# Predictions of a model fitted to DFT for materials that may not exist (not calculations)

formula & functional & remark & work of separation [J/m²] \\
\hline
P-3m1 Ta2C(10-10) on Fd-3m Lu2Sn2O7(110), fit 2 & ML-r2SCAN+rVV10 & this method failed a lab check & 3.15 \\
C2/m CuAl (001)/Fm-3m AgCl (100) interface & ML-r2SCAN+rVV10 & this method failed a lab check & 1.43 \\